Estimates, from a fitted model

Columns: ML-estimated forbidden gap [electron volts]; ML-estimated coefficient of thermal conductivity [W/(m K)]; ML-estimated enthalpy of formation [eV atom⁻¹]; ML-estimated volume per atom [Å³]; ML-estimated Debye temperature [K]
Ga3Ba2Ag3Te8: 1.1, 0.56, -0.74, 31, 160
Ga0.94In0.06S: 2.5, 6.0, -1.0, 22, 250
Cd3Cs2Se4: 2.7, 0.65, -1.0, 32, 150
Te0.85Ru0.15O2: 2.1, 2.04, -1.1, 14.2, 280
Bi0.9Sc0.1OI: 1.7, 0.91, -1.2, 25, 150
InTi2KO6: 3.4, 2.87, -2.8, 12.6, 500
PdCl: 1.5, 5.7, -0.47, 20, 170
La1.9In0.1O3: 5.3, 2.65, -3.6, 17.2, 360
LuKRb2Br3Cl3: 6.0, 0.76, -2.3, 35, 150
O0.05S0.95: 2.7, 1.73, -0.07, 26, 180
Tb3S2NO: 2.5, 2.44, -2.7, 19.4, 310
PbSe0.93S0.07: 0.23, 1.44, -0.49, 29, 170
K0.8Rb0.2PrGeSe4: 2.3, 0.82, -1.3, 29, 180
O13Rb3VW3: 2.7, 1.11, -2.3, 16.0, 270
Ga5Gd2NO9: 4.1, 3.13, -2.5, 12.5, 440
Fe2Si0.2Ge0.8O4: 2.6, 3.06, -1.8, 11.0, 470
CuZn2Ta2O8: 2.8, 2.63, -2.4, 11.4, 390
NbYbSe4: 1.0, 1.41, -1.3, 24, 200
Ga0.85In0.15CuO2: 2.4, 4.78, -1.6, 11.6, 450
BaNb0.8P0.2NO2: 2.2, 1.77, -2.5, 14.8, 400
Ag2Hg0.94Cd0.06I4: 2.4, 0.330, -0.37, 36, 84
Co3ZrI3Cl7: 2.8, 0.89, -1.1, 28, 160
H9C9N7: 4.7, 4.41, 0.16, 10.3, 250
Rb5CaHf2Bi3F32: 4.3, 0.92, -2.8, 17.2, 180
Zn0.3Cd0.7Te: 1.7, 2.57, -0.52, 32, 180
ZrAgRbS3: 1.8, 0.76, -1.4, 24, 220
GaSe0.21Te0.79: 1.5, 4.94, -0.59, 29, 190
LiGa0.89In0.11Te2: 2.0, 3.30, -0.71, 29, 190
InHg4As0.97Br5.03: 2.2, 0.325, -0.58, 30, 120
Ca2CdB2O6: 5.0, 2.86, -2.8, 11.8, 450
Sr6Ge6H12O24: 5.4, 2.35, -2.1, 11.6, 410
MgNa2O7V2: 3.1, 2.34, -2.5, 13.8, 430